Approximate values from a learned model for real and hypothetical materials

tetragonal Zn2Ni9Rh in P4/mmm, #123
functional: ML-r2SCAN meta-GGA
degree of spin polarization of the current: 43 %

Hf2Pt9Ba in R3m
functional: ML-r2SCAN meta-GGA
worst-axis ρ0λ: 24.9 ×10⁻¹⁶ Ω m²

orthorhombic Na2PdH2 in Immm, #71
functional: ML-r2SCAN meta-GGA
bulk modulus −V(∂P/∂V): 29 GPa

CsNaSr8La3Ge3 in P4/mmm
functional: ML-r2SCAN meta-GGA
calculated density: 3.61 g/cc

triclinic Na3Ta3Se2S4 in P1, #1
functional: ML-r2SCAN shifted to the HSE06 gap
α_dir(589 nm): 14.8 per μm

hexagonal Y3RhGa3Ge2 in P-62m, #189
functional: ML-r2SCAN meta-GGA
average interband ε₂ between 800 and 2500 nm: 14.9

monoclinic Y5O4F7 in C2, #5
functional: ML-r2SCAN meta-GGA
c-axis electron effective mass: 1.34 m_0

monoclinic ZnSiNb2O8 in P2, #3, T/K = 300
functional: ML-r2SCAN meta-GGA
frequency ω at which the normalized cumulative κL reaches 50%: 72.7 cm^-1